Surrogate-model predictions (not simulated directly):

According to ML-HSE06+SOC, the GaSb/Mg₀.₆₈₇₅Cd₀.₃₁₂₅Se heterojunction, strained to ZnTe (001) (remark: this method failed a lab check) has a valence-band offset (first layer minus the second layer) of 2.03 eV.